About these data: all values are estimated by a machine-learned model of the named method and are neither calculated nor measured. Some random noise has been added.

The ML-HSE data give the binding energy (neutral pair from neutral constituents, positive = bound) for the palladium-antimony pair (Pdᵢ–Sb_Ge) in diamond-cubic germanium (Fd3̄m) as 0.2 eV.
With the ML-HSE functional, the interstitial trapping energy for one boron atom in an interstitial position bound to the Mg4V cluster in Si (remark: all defects neutral) works out to 4.1 eV.
Q: What is the ML-HSE binding energy of the complex for neutral defects (positive = bound) for C on Si's site next to interstitial vanadium in zinc-blende SiGe (F-43m, an ordered alloy)? A: 0.7 eV.
If you need the binding energy (positive if they attract) (between neutral defects) for a Ni–Ga defect pair (Ni_{Si}–Ga_{Si}) in zinc blende SiGe (F-43m, ordered alloy structure), ML-HSE gives 0.22 eV.
Question: For a vacancy with two Ga and two N on neighbouring lattice sites in diamond cubic Si (Fd-3m), what is the cluster binding energy (isolated neutral vacancy and dopants minus the neutral cluster) in ML-HSE? Answer: 7.2 eV.
The binding energy of the complex (positive means attraction) for neutral pair from neutral constituents obtained with ML-HSE for a pair made of a platinum interstitial and a lithium interstitial (Pt_i–Li_i) in α-germanium is 1.05 eV.
For Br on Ge's site next to Ca on Ge's site in zinc-blende SiGe (F-43m, an ordered alloy), we find the ML-HSE binding energy (> 0 is attractive) for neutral pair from neutral constituents to be about 2.2 eV.
For a single gold interstitial held at a dopant-vacancy complex of composition Si3V in diamond-cubic Ge (remark: all defects neutral), ML-HSE gives the binding energy of the added interstitial as 5.2 eV.
Here the capture energy (drop in energy on adding one neutral interstitial to the neutral cluster) for the defect in germanium made by adding a single zirconium interstitial to the Be3V complex is given by ML-HSE as 2.2 eV.
Note on the V_Ge-Ru_Ge associate in germanium (Ge): binding energy (neutral pair from neutral constituents, energy released on pairing) with ML-HSE is 1.47 eV.
For an interstitial tungsten atom neighboring an interstitial zinc atom (W_{i}–Zn_{i}) in Ge, the pairing energy (neutral pair from neutral constituents, positive if bound) expected from ML-HSE is 1.32 eV.
This section concerns diamond cubic Si containing the hafnium interstitial attached to the dopant-decorated vacancy S3V, whose interstitial trapping energy (energy before capture minus energy after, neutral charge states throughout) in ML-HSE is 2.69 eV.
